Approximate values from a learned model for known or invented materials (not first-principles results):

ML-HSE06 hybrid DFT run on monoclinic Sr4TeO3(31-1) surface (space group C2/m), from the bulk band edges finished: IP = 3.79 eV
ML-r2SCAN+rVV10 run on tetragonal zinc magnesium telluride (ZnMgTe2) (space group I-42d), (101) facet, from the bulk band edges finished: IP = 5.94 eV
ML-HSE06 hybrid DFT run on triclinic Sn5O2(VO4)2(001) surface (space group P-1), from the bulk band edges finished: IP = 5.65 eV
ML-HSE06 hybrid DFT run on orthorhombic mercury magnesium telluride (HgMg2Te3) (space group Cmc21), (010) facet, from the bulk band edges finished: IP = 6.09 eV
ML-r2SCAN meta-GGA run on SnS2 (space group I-42d), (001) surface, from the bulk band edges finished: IP = 6.87 eV
ML-r2SCAN meta-GGA run on tetragonal YZnSbO(001) surface (space group P4/nmm), from the bulk band edges finished: IP = 4.56 eV
ML-HSE06 hybrid DFT run on orthorhombic PrSi2P6(010) surface (space group Cmc21), from the bulk band edges (remark: 4f levels left out) finished: IP = 5.41 eV
ML-r2SCAN meta-GGA run on orthorhombic Al4Cu12SiSe12S2(211) surface (space group Ima2), from the bulk band edges finished: IP = 5.17 eV
ML-r2SCAN meta-GGA run on monoclinic GeOSe(100) surface (space group P21/c), from the bulk band edges finished: IP = 6.40 eV
ML-HSE06 hybrid DFT run on orthorhombic barium nickel oxide (BaNiO2) (space group Cmcm), (010) facet, from the bulk band edges finished: IP = 2.85 eV
ML-HSE06 hybrid DFT run on monoclinic LaY2Se3O9F3(20-1) surface (space group C2/c), from the bulk band edges finished: IP = 7.83 eV
ML-r2SCAN meta-GGA run on scheelite-type calcium selenate(001) surface, from the bulk band edges finished: IP = 8.21 eV
ML-r2SCAN meta-GGA run on monoclinic TaSbO5(110) surface (space group P21/c), from the bulk band edges finished: IP = 8.42 eV
ML-HSE06 hybrid DFT run on monoclinic manganese calcium oxide (Mn4CaO5) (space group C2/m), (201) facet, from the bulk band edges finished: IP = 4.52 eV
ML-r2SCAN meta-GGA run on monoclinic La3ONS2(112) surface (space group C2/m), from the bulk band edges finished: IP = 4.39 eV
ML-HSE06 hybrid DFT run on rhombohedral potassium metaborate(10-14) surface (space group R-3c), from the bulk band edges finished: IP = 5.73 eV
ML-r2SCAN meta-GGA run on trigonal strontium magnesium nitride (SrMg2N2) (space group P-3m1), (0001) facet, from the bulk band edges finished: IP = 3.22 eV
ML-r2SCAN meta-GGA run on antifluorite dicalcium germanide(111) surface, from the bulk band edges finished: IP = 2.79 eV
ML-r2SCAN meta-GGA run on CaCN2 (space group P63/mmc), (10-11) surface, from the bulk band edges finished: IP = 4.62 eV
ML-r2SCAN+U run on Mn3MoO6 (space group R-3), (11-20) surface, from the bulk band edges finished: IP = 4.75 eV
ML-HSE06 hybrid DFT run on Ni4Re2O11 (space group P321), (10-11) surface, from the bulk band edges finished: IP = 7.81 eV
ML-r2SCAN meta-GGA run on Y2O3 (space group Pbcn), (001) surface, from the bulk band edges finished: IP = 6.27 eV
ML-r2SCAN meta-GGA run on tetragonal strontium actinium chromium oxide (SrAcCrO4) (space group I4mm), (101) facet, from the bulk band edges finished: IP = 3.44 eV
ML-HSE06 hybrid DFT run on Sm2OSeF2 (space group P63/m), (11-20) surface, from the bulk band edges (remark: 4f levels left out) finished: IP = 5.38 eV
ML-r2SCAN meta-GGA run on triclinic C12H11N5O6S(001) surface (space group P-1), from the bulk band edges finished: IP = 6.03 eV
ML-r2SCAN meta-GGA run on rhombohedral strontium hafnium nitride (SrHfN2) (space group R-3m), (10-14) facet, from the bulk band edges finished: IP = 2.89 eV
ML-r2SCAN+rVV10 run on monoclinic lithium magnesium uranium sulfide (Li2Mg2US6) (space group C2/m), (20-1) facet, from the bulk band edges finished: IP = 6.19 eV
ML-r2SCAN meta-GGA run on monoclinic cadmium magnesium sulfide (CdMgS2) (space group Cm), (20-1) facet, from the bulk band edges finished: IP = 6.54 eV
ML-r2SCAN meta-GGA run on VO(AsO4) (space group Pnma), (100) surface, from the bulk band edges finished: IP = 9.17 eV
ML-HSE06 hybrid DFT run on LaF3 (space group P63/mmc), (10-11) surface, from the bulk band edges finished: IP = 9.87 eV
ML-r2SCAN meta-GGA run on monoclinic beryllium vanadium oxide (BeV2O6) (space group C2), (11-1) facet, from the bulk band edges finished: IP = 9.18 eV
ML-HSE06 hybrid DFT run on monoclinic indium aluminum antimonide (InAl2Sb3) (space group Cc), (010) facet, from the bulk band edges finished: IP = 5.08 eV